A fitted model's guesses (not simulated directly).

Compound, Space group, Functional, High-frequency relative permittivity
Y2MoO6, #142, ML-HSE, 3.95